At the ML-r²SCAN level, TeCoRuP2 (I-4m2) shows a plasma energy of 3.5 eV. According to ML-r2SCAN+rVV10, Dy/Gd site exchange in K3Dy2GdTe6 (C2/m) (charge: 0) has a site-exchange energy for two neighboring atoms of 0.0 eV. According to ML-r²SCAN, Ho3Ir (Pnma) has an electron-phonon resistivity at 300 K of 148 μΩ-cm. At the ML-r2SCAN with HSE06's shift level, glassy strontium-silicon-arsenic (28 at.% Sr, 44 at.% Si and 28 at.% As) (remark: a learned potential made the glass; this method failed a lab check) shows an estimated Tauc gap of 1.8 eV. At the ML-r2SCAN, averaged at 300 K, over all directions level, CaSnGe2O6 (C2/c) shows an average effective mass of holes of 2.4 m_e. At the ML-r2SCAN with HSE06 band edges level, a vacant ruthenium site (VRu) in RuGe (P213) (at the defect's most favorable μ limit) (remark: further charges may be stable) shows an E_form (E_F at midgap) of 0.3 eV. According to ML-r2SCAN+rVV10, cubic TiPtGe (100) deposited on orthorhombic Bi2SiO5 (100) (remark: this method failed a lab check) has a work of separation per unit area of 2.4 J m⁻². According to ML-HSE06 + SOC, Zn0.875Cd0.125S0.625Te0.375/In0.125Ga0.875As0.6875Sb0.3125 on GaAs(001) (remark: this method failed a lab check) has a conduction band lineup (In0.125Ga0.875As0.6875Sb0.3125 measured from Zn0.875Cd0.125S0.625Te0.375) of -0.2 eV. According to ML-r²SCAN, the (110) surface of Li3Ca2PN4 (P21/m) has a γ_surf of 1.0 J m⁻². At the ML-r2SCAN+rVV10 level, Al4SnGeTe2 (I-42m) (absolute temperature 300 K) shows an isotopically pure lattice thermal conductivity of 22 W/m·K. At the ML-r2SCAN+rVV10 level, V(110) on OsB2(110) (ruthenium diboride structure) (remark: this method failed a lab check) shows an interface separation energy of 5.5 J m⁻². At the ML-r²SCAN level, CaV3O8 (C2/m) shows a shear modulus μ of 41 GPa. At the ML-r²SCAN level, lithium scandate (R-3m) shows an ε_∞ (r2SCAN) of 3.9. At the ML-r2SCAN+rVV10 level, 1L SnS in contact with AuAl2 (111) shows an ideal work of separation (unrelaxed) of 1.2 J m⁻². At the ML-r²SCAN level, Cs3CoH6 (Fm-3m) shows a m_h* of 47 m_e. At the ML-r2SCAN+rVV10 and HSE06 level, Rb2Hg3Se4 (Ibam) shows a static dielectric constant of 17. At the ML-r²SCAN level, TmTlTe2 (P3m1) shows a bulk modulus K of 31 GPa. According to ML-r2SCAN with HSE06 band edges, antimony at the selenium position (SbSe) in Cu2BeSiSe4 (I-42m) (remark: further charges may be stable) has an ε(0/-) − E_v of 0.8 eV. At the ML-r2SCAN+rVV10 with HSE06 band edges level, bismuth at the sodium position (BiNa) in NaAu2PSe4 (I222) (at the defect's most favorable μ limit) (remark: further charges may be stable) shows an E_form (E_F at midgap) of 1.4 eV. According to ML-r2SCAN+rVV10 with HSE06 band edges, Al3Sc(111) on CaO(110) (rock salt structure) has a barrier height Φ_Bn of 1.4 eV. At the ML-r²SCAN level, Hf/C site exchange in Hf3InC2 MAX phase (charge: 0) shows a site-exchange energy for two neighboring atoms of 9.5 eV. At the ML-r2SCAN+rVV10 with HSE06 band edges level, I4/mmm BaO2(001) on P42/mnm ZnF2(100) shows a valence band lineup (BaO2 measured from ZnF2) of 4.7 eV. According to ML-HSE, the (110) surface of Pb3O4 (P42/mbc) (from the bulk band edges) has an E_vac − E_VBM of 5.3 eV. At the ML-r2SCAN and r2SCAN+rVV10 level, Ba6NiSe5 (C2/m) shows a static dielectric constant of 14. At the ML-r2SCAN+rVV10 level, In (101) in contact with Pt2Si (112) (remark: this method failed a lab check) shows an interface separation energy of 2.1 J m⁻². According to ML-r²SCAN, CdHf(AsO4)2 (C2/m) has a m_h* of 2.6 m_e. At the ML-r²SCAN level, Fr3CeAc3O8 (R-3m) shows an estimated bandgap energy of 2.4 eV. At the ML-r2SCAN+rVV10 level, glassy B0.68N0.32:H (25 at.% H, 2.363 g/cc) (remark: a learned potential made the glass) shows an elastic modulus (E) of 296 GPa. At the ML-r²SCAN level, Sr3LaPd4 (P4/mmm) shows an electron-phonon resistivity at 300 K of 18 μΩ-cm. According to ML-r2SCAN+rVV10, the (10-14) surface of AlSnS3 (R-3) has an E_vac − E_VBM of 5.9 eV. According to ML-r2SCAN+rVV10, the (11-2) surface of CaZn3O4 (Cm) has an E_vac − E_VBM of 5.2 eV. According to ML-r²SCAN, Y3In16CuPb2 (Immm) has a bulk modulus K of 53 GPa.